MgLa5Pd6 (C2/m) by ML-DFT (r2SCAN) -> C12 57 GPa
Lu3B (R-3m) by ML-DFT (r2SCAN) -> Debye temperature T_D 227 K
HgAl2Te4 (I-42m) by ML-r²SCAN+rVV10 and PBEsol+U -> max. piezo charge constant d (shear mode) 7.0 pC/N
P63mc InN(10-10) on F-43m AlSb(100), fit 2 by ML-r²SCAN+rVV10 -> shortest nearest-neighbour distance across the interface 1.86 Å
Hf4W3 (R-3m) by ML-DFT (r2SCAN) -> reflectivity (550 nm) 51.1 %
CaMg2Au2Sb2 (R-3m) by ML-DFT (r2SCAN) (remark: probably metallic, and in good metals electrons carry most of the heat) -> lower limit of lattice thermal conductivity 0.473 W m-1 K-1
SrYPdRuO6 (P2_1) by ML-DFT (r2SCAN) -> largest atom-resolved magnetic moment 1.38 μ_B
ZnAl3GeN5 (Pmn2_1) by ML-DFT (r2SCAN) -> atomization energy per atom 5.10 eV atom⁻¹